Machine-learning estimates, not calculations

{"compound": "film of ZrRu(100) on CdTe(100)", "method": "surrogate r²SCAN+rVV10", "remark": "this method failed a lab check: work of separation", "work per unit area to separate the interface into two free surfaces [J m⁻²]": 2.6}
{"compound": "film of Nb(110) on TiSi2(021) (Cmcm)", "method": "surrogate r²SCAN+rVV10", "work per unit area to separate the interface into two free surfaces [J m⁻²]": 3.8}
{"compound": "Pm-3m TaIr3(100) on P63mc PbI2(0001)", "method": "surrogate r²SCAN+rVV10", "remark": "this method failed a lab check: work of separation", "work per unit area to separate the interface into two free surfaces [J m⁻²]": 1.2}
{"compound": "film of Nb5Se4(100) on Ti5Si4(001)", "method": "surrogate r²SCAN+rVV10", "work per unit area to separate the interface into two free surfaces [J m⁻²]": 1.3}
{"compound": "film of TaS2(0001) on CoAl(110)", "method": "surrogate r²SCAN+rVV10", "work per unit area to separate the interface into two free surfaces [J m⁻²]": 1.9}
{"compound": "film of TeO2(110) on Zn3Mo2O9(001)", "method": "surrogate r²SCAN+rVV10", "work per unit area to separate the interface into two free surfaces [J m⁻²]": 0.9}
{"compound": "Al(001)/X1 oxyorthosilicate-structured La2SiO5(−101) stack", "method": "surrogate r²SCAN+rVV10", "remark": "this method failed a lab check: a work of adhesion's change between two substrates", "reversible work per unit area to separate the interface into two free surfaces [J m⁻²]": 0.9}
{"compound": "film of TaAs2(10-1) on Ru(10-10)", "method": "surrogate r²SCAN+rVV10", "work per unit area to separate the interface into two free surfaces [J m⁻²]": 3.4}
{"compound": "Pm-3n V3Si(111) on R-3 CaPdF6(01-12)", "method": "surrogate r²SCAN+rVV10", "remark": "this method failed a lab check: work of separation", "work per unit area to separate the interface into two free surfaces [J m⁻²]": 5.4}
{"compound": "P6/mmm YGa2(10-11) on P-6m2 ZrTe(10-11)", "method": "surrogate r²SCAN+rVV10", "work per unit area to separate the interface into two free surfaces [J m⁻²]": 1.9}
{"compound": "Sr(111)/olivine-structured BeAl2O4(101) stack", "method": "surrogate r²SCAN+rVV10", "remark": "this method failed a lab check: a work of adhesion's change between two substrates", "reversible work per unit area to separate the interface into two free surfaces [J m⁻²]": 1.4}
{"compound": "film of FeRh(110) on ilmenite-type CaSnO3(01-12)", "method": "surrogate r²SCAN+rVV10", "remark": "this method failed a lab check: work of separation", "work per unit area to separate the interface into two free surfaces [J m⁻²]": 2.1}